# Output of a DFT surrogate for real and hypothetical materials (not calculations)

Within ML-RPBE, the Mn3SnBi (10-14) surface in R-3m, rhombohedral is found to have a *OH adsorption energy ΔE from RPBE of -0.66 eV.

Within ML-RPBE, the (101) surface of NiCuBi in P4/nmm is found to have an Ead of H using RPBE of -0.10 eV.

the Ba7Ag4Mo (001) surface in Cm, monoclinic was studied in ML-r2SCAN, where its E_ads(H) from r2SCAN equals -0.66 eV.

Within ML-r2SCAN, the YAg8In3 (01-12) surface in P3m1, trigonal is found to have an E_ads of CH3 (r2SCAN) of 0.47 eV.